## SiW2Ir (space group P42/mmc)
ML-r²SCAN results
interband contribution to ε2 at 5 eV: 13.7

## Al2 Ga3 Zn1 (space group No. 69)
ML-r²SCAN results
interband contribution to ε2 at 5 eV: 1.59

## Hf5 Ir1 Mg1 (space group No. 123)
ML-r²SCAN results
interband contribution to ε2 at 5 eV: 9.1

## Al2 Pt3 Ti1 (space group No. 47)
ML-r²SCAN results
interband contribution to ε2 at 5 eV: 9.3

## Ga3 Gd2 Sn1 (space group No. 8)
ML-r²SCAN results
interband contribution to ε2 at 5 eV: 8.6

## Rh1 Sc1 Sn1 (space group No. 189)
ML-r²SCAN results
interband contribution to ε2 at 5 eV: 9.1

## Y5NiAg5IrAu8 (space group P3m1)
ML-r²SCAN results
interband contribution to ε2 at 5 eV: 6.55

## Fe4GaGe2 (space group R-3m)
ML-r²SCAN results
interband contribution to ε2 at 5 eV: 9.8

## Ca4 S2 Sn1 (space group No. 12)
ML-r2SCAN+rVV10 results
interband contribution to ε2 at 5 eV: 4.63

## Mo1 Sb3 Sc1 Ta7 Ti1 (space group No. 65)
ML-r²SCAN results
interband contribution to ε2 at 5 eV: 12.5

## Al2 Ni1 Pt12 Rh7 Si3 (space group No. 64)
ML-r²SCAN results
interband contribution to ε2 at 5 eV: 6.85

## Sc4Ge2C (space group I4/mmm)
ML-r²SCAN results
interband contribution to ε2 at 5 eV: 8.6

## La2Ni4Zn3Cr (space group P-4m2)
ML-r²SCAN results
interband contribution to ε2 at 5 eV: 5.37

## Co1 Sc6 Te5 (space group No. 12)
ML-r2SCAN+rVV10 results
interband contribution to ε2 at 5 eV: 9.1

## La4 Ni3 Zn1 (space group No. 25)
ML-r²SCAN results
interband contribution to ε2 at 5 eV: 5.42

## N1 Ni1 Te1 (space group No. 71)
ML-r²SCAN results
interband contribution to ε2 at 5 eV: 4.01

## C1 Hf2 N1 (space group No. 123)
ML-r²SCAN results
interband contribution to ε2 at 5 eV: 7.82

## Ga1 W5 Y6 (space group No. 12)
ML-r²SCAN results
interband contribution to ε2 at 5 eV: 9.3

## Al1 Cu2 Y3 (space group No. 123)
ML-r²SCAN results
interband contribution to ε2 at 5 eV: 6.83

## Pd1 Zn2 (space group No. 139)
ML-r²SCAN results
interband contribution to ε2 at 5 eV: 6.86

## BaCoSnGe (space group P4/nmm)
ML-r²SCAN results
interband contribution to ε2 at 5 eV: 6.34

## As3 Pt1 S4 Y8 (space group No. 166)
ML-r²SCAN results
interband contribution to ε2 at 5 eV: 7.25

## Ga4 Sc2 Ti1 (space group No. 139)
ML-r²SCAN results
interband contribution to ε2 at 5 eV: 11.7

## Ni4 Pt1 Sm1 (space group No. 216)
ML-r²SCAN results
interband contribution to ε2 at 5 eV: 8.22

## Ca2 Rh2 Sc1 Sn3 (space group No. 8)
ML-r²SCAN results
interband contribution to ε2 at 5 eV: 7.23

## Ge1 Pt1 Sc2 (space group No. 26)
ML-r²SCAN results
interband contribution to ε2 at 5 eV: 10.0

## Ca2 Cu3 Ni2 Ti1 Zn1 (space group No. 146)
ML-r²SCAN results
interband contribution to ε2 at 5 eV: 4.67

## B7 Ni6 Y7 (space group No. 29)
ML-r²SCAN results
interband contribution to ε2 at 5 eV: 6.92

## ZrNbMo2 (space group Imm2)
ML-r²SCAN results
interband contribution to ε2 at 5 eV: 15.8

## In4 Pd3 Sc1 (space group No. 123)
ML-r²SCAN results
interband contribution to ε2 at 5 eV: 7.24

## As1 Sn1 Zn2 (space group No. 51)
ML-r²SCAN results
interband contribution to ε2 at 5 eV: 7.22

## N3 Ta1 W1 Zn1 (space group No. 115)
ML-r2SCAN+rVV10 results
interband contribution to ε2 at 5 eV: 9.1